amorphous Hf52Ti36Nb12 oxide / ML-r2SCAN+rVV10 (remark: a learned potential made the glass) / mean number of nearest neighbours around a cation: 6.11
amorphous B₀.₇₂Al₀.₂₈O₁.₅ / ML-r2SCAN+rVV10 (remark: a learned potential made the glass) / mean number of nearest neighbours around a cation: 3.43
amorphous Zr82Si10Ti8 oxide / ML-r2SCAN+rVV10 (remark: a learned potential made the glass) / mean number of nearest neighbours around a cation: 6.23
amorphous In₀.₅₉Zn₀.₄₁Ox / ML-r2SCAN+rVV10 (remark: a learned potential made the glass) / mean number of nearest neighbours around a cation: 5.01
amorphous Ti44Hf33Zr23 oxynitride with 50% N / ML-r2SCAN+rVV10 (remark: a learned potential made the glass) / mean number of nearest neighbours around a cation: 5.64
amorphous Mg65Zr35 oxynitride with 10% N / ML-r2SCAN+rVV10 (remark: a learned potential made the glass) / mean number of nearest neighbours around a cation: 5.21
amorphous Ta₀.₇₉Sr₀.₁₃Zr₀.₀₈O₂.₂₆ / ML-r2SCAN+rVV10 (remark: a learned potential made the glass) / mean number of nearest neighbours around a cation: 5.99
amorphous Pb₀.₄₅Bi₀.₃₈Te₀.₁₇O₁.₃₆ / ML-r2SCAN+rVV10 (remark: a learned potential made the glass) / mean number of nearest neighbours around a cation: 4.42
amorphous Al65Ti35 oxynitride with 47% N / ML-r2SCAN+rVV10 (remark: a learned potential made the glass) / mean number of nearest neighbours around a cation: 4.57
amorphous Sn₀.₅In₀.₄₃Ga₀.₀₇Ox / ML-r2SCAN+rVV10 (remark: a learned potential made the glass) / mean number of nearest neighbours around a cation: 5.73
amorphous Al₀.₇Li₀.₁₉Si₀.₁₁O₁.₃₆ / ML-r2SCAN+rVV10 (remark: a learned potential made the glass) / mean number of nearest neighbours around a cation: 4.29
amorphous aluminum barium calcium oxynitride (Ba/(Al+Ba+Ca) = 0.28, Ca/(Al+Ba+Ca) = 0.18, N/(N+O) = 0.5) / ML-r2SCAN+rVV10 (remark: a learned potential made the glass) / mean number of nearest neighbours around a cation: 4.90
amorphous La86Sc14 oxide / ML-r2SCAN+rVV10 (remark: a learned potential made the glass) / mean number of nearest neighbours around a cation: 6.23
amorphous Nb58Te21Ti12Si9 oxide / ML-r2SCAN+rVV10 (remark: a learned potential made the glass) / mean number of nearest neighbours around a cation: 5.08
amorphous W₀.₆₉P₀.₁₆Mg₀.₁₅O₂.₆₂ / ML-r2SCAN+rVV10 (remark: a learned potential made the glass) / mean number of nearest neighbours around a cation: 4.91
amorphous In43Al25Zn22Ga10 oxide / ML-r2SCAN+rVV10 (remark: a learned potential made the glass) / mean number of nearest neighbours around a cation: 4.89
amorphous Bi₀.₅₆Te₀.₄₄O₁.₇₂ / ML-r2SCAN+rVV10 (remark: a learned potential made the glass) / mean number of nearest neighbours around a cation: 4.88
amorphous La56Hf23Sc21 oxide / ML-r2SCAN+rVV10 (remark: a learned potential made the glass) / mean number of nearest neighbours around a cation: 6.40
amorphous Si36Al35Ca29 oxynitride with 16% N / ML-r2SCAN+rVV10 (remark: a learned potential made the glass) / mean number of nearest neighbours around a cation: 4.70
amorphous Ge₀.₇₃Zr₀.₂₇O₂ / ML-r2SCAN+rVV10 (remark: a learned potential made the glass) / mean number of nearest neighbours around a cation: 4.69
amorphous magnesium aluminum lanthanum oxynitride (Al/(Mg+Al+La) = 0.25, La/(Mg+Al+La) = 0.11, N/(N+O) = 0.34) / ML-r2SCAN+rVV10 (remark: a learned potential made the glass) / mean number of nearest neighbours around a cation: 4.53
amorphous La₀.₇₉Hf₀.₁₁Zr₀.₁O₁.₆ / ML-r2SCAN+rVV10 (remark: a learned potential made the glass) / mean number of nearest neighbours around a cation: 6.47
amorphous yttrium silicon barium oxynitride (Si/(Y+Si+Ba) = 0.28, Ba/(Y+Si+Ba) = 0.25, N/(N+O) = 0.06) / ML-r2SCAN+rVV10 (remark: a learned potential made the glass) / mean number of nearest neighbours around a cation: 5.86
amorphous Ti₀.₆₃Zr₀.₃₇O₂ / ML-r2SCAN+rVV10 (remark: a learned potential made the glass) / mean number of nearest neighbours around a cation: 6.06
amorphous silicon magnesium oxynitride (Mg/(Si+Mg) = 0.12, N/(N+O) = 0.72) / ML-r2SCAN+rVV10 (remark: a learned potential made the glass) / mean number of nearest neighbours around a cation: 4.09
amorphous Ti₀.₄₇Hf₀.₃₅Si₀.₀₉Zr₀.₀₉O₂ / ML-r2SCAN+rVV10 (remark: a learned potential made the glass) / mean number of nearest neighbours around a cation: 5.84
amorphous Ti₀.₃₆Al₀.₃La₀.₂₂Zr₀.₁₂O₁.₇₄ / ML-r2SCAN+rVV10 (remark: a learned potential made the glass) / mean number of nearest neighbours around a cation: 5.82
amorphous Hf43Si27Ge25La5 oxide / ML-r2SCAN+rVV10 (remark: a learned potential made the glass) / mean number of nearest neighbours around a cation: 5.13
amorphous Sn₀.₇₇Mg₀.₁₇In₀.₀₆O₁.₈ / ML-r2SCAN+rVV10 (remark: a learned potential made the glass) / mean number of nearest neighbours around a cation: 5.74
amorphous Sr50Ti26P24 oxide / ML-r2SCAN+rVV10 (remark: a learned potential made the glass) / mean number of nearest neighbours around a cation: 5.83
amorphous Zr₀.₆₂Ta₀.₃₈O₂.₁₉ / ML-r2SCAN+rVV10 (remark: a learned potential made the glass) / mean number of nearest neighbours around a cation: 6.30
amorphous Hf79Zr13Ti8 oxide / ML-r2SCAN+rVV10 (remark: a learned potential made the glass) / mean number of nearest neighbours around a cation: 6.41